A fitted model's guesses for known or invented materials.

trigonal Au₂Ti₂BN (space group P3̄m1), (011̄1) facet; ML-r²SCAN; surface energy 1.25 J/m²
Sn2Ta2ZnNi (space group F222), (100) surface; ML-r²SCAN; surface energy 1.68 J/m²
tetragonal ReZrN (space group P4/nmm), (110) facet; ML-r²SCAN; surface energy 2.06 J/m²
monoclinic TaSn₂Tl₂O₅ (space group P2/c), (010) facet; ML-r²SCAN; surface energy 0.17 J/m²
Ta3B2N2 (space group P63/mmc), (10-10) surface; ML-r²SCAN; surface energy 2.90 J/m²
Y2Ir5B4 (space group Fmmm), (021) surface; ML-r²SCAN; surface energy 2.17 J/m²
monoclinic Ta₆MgC₃S₆ (space group C2/m), (010) facet; ML-r²SCAN; surface energy 0.86 J/m²
monoclinic Ga₈CdMg₃S₁₆ (space group P2), (100) facet; ML-r²SCAN; surface energy 0.58 J/m²
orthorhombic SnZn₂Ca₂ (space group Cmmm), (110) facet; ML-r²SCAN; surface energy 0.81 J/m²
orthorhombic Sn₇InV₁₄Cu₁₀H₂ (space group Cmmm), (001) facet; ML-r²SCAN; surface energy 1.03 J/m²
orthorhombic CaNaF₃ (space group Pnma), (210) facet; ML-r²SCAN; surface energy 0.57 J/m²
rhombohedral BiNi₁₅Fe₂₁Zr₂ (space group R3̄m), (0001) facet; ML-r²SCAN; surface energy 1.64 J/m²
tetragonal In₂Sr₃O₅Br₂ (space group I4/mmm), (001) facet; ML-r²SCAN; surface energy 0.06 J/m²
Sr3Pd2Si4 (space group C2/m), (110) surface; ML-r²SCAN; surface energy 0.94 J/m²
rhombohedral Cs₆OBr₄ (space group R3̄c), (112̄0) facet; ML-r²SCAN+rVV10; surface energy 0.21 J/m²
ZnMnGa4S8 (space group P-4), (100) surface; ML-r²SCAN; surface energy 0.65 J/m²
Ba2PtO4 (space group Pbam), (110) surface; ML-r²SCAN; surface energy 0.69 J/m²
Pb4HfSn2TeS13 (space group P21), (011) surface; ML-r²SCAN; surface energy 0.26 J/m²
Y3ReC4 (space group Immm), (001) surface; ML-r²SCAN; surface energy 1.50 J/m²
cubic Mn₃Sb (space group Pm3̄n), (221) facet; ML-r²SCAN; surface energy 0.96 J/m²
monoclinic ZrSrTl₂Se₄ (space group C2/c), (111) facet; ML-r²SCAN+rVV10; surface energy 0.42 J/m²
orthorhombic Hf₂Cs₂Se₅ (space group Cmc2₁), (010) facet; ML-r²SCAN+rVV10; surface energy 0.24 J/m²
monoclinic MoNiO₄ (space group P2₁/c), (001) facet; ML-r²SCAN+U; surface energy 0.49 J/m²
triclinic CdZn₇Ba₃F₂₂ (space group P1̄), (103̄) facet; ML-r²SCAN; surface energy 0.54 J/m²
monoclinic Al₄Ta₁₁ (space group P2/m), (100) facet; ML-r²SCAN; surface energy 2.53 J/m²
monoclinic Ir₃Rh₂ (space group C2/c), (112) facet; ML-r²SCAN; surface energy 2.49 J/m²
NbRu3Mo2 (space group Imma), (103) surface; ML-r²SCAN; surface energy 2.77 J/m²
Li3Y7Ge2S8 (space group P1), (114) surface; ML-r²SCAN; surface energy 0.65 J/m²
hexagonal CaScB (space group P6₃/mmc), (0001) facet; ML-r²SCAN; surface energy 0.61 J/m²
monoclinic CsTh₂P₃O₁₂ (space group C2/c), (110) facet; ML-r²SCAN; surface energy 0.58 J/m²
orthorhombic SiMoGe₂ (space group Pmmn), (001) facet; ML-r²SCAN; surface energy 1.30 J/m²
cubic Li₃OI (space group Pm3̄m), (310) facet; ML-r²SCAN; surface energy 0.45 J/m²